The (100) facet of Cu1 O6 Sr2 W1 in #87 (from the bulk band edges) was studied in ML-r2SCAN+U, where its VBM depth below vacuum equals 6.1 eV. A neutral Ir vacancy in Bi2IrO6 in Pc (Ir-rich) was studied in ML-DFT-r2SCAN, where its formation enthalpy equals 5.3 eV. Ba3 Bi1 Ge1 Si1 Sr3 in #5 was studied in ML-DFT-r2SCAN, where its predicted band-gap energy equals 0.0 eV. Within ML-r2SCAN+rVV10 with HSE06 band edges, a cubic YP(100) contact to cubic GaSb(110) (remark: this method failed a lab check) is found to have an n-type Schottky barrier of 0.6 eV.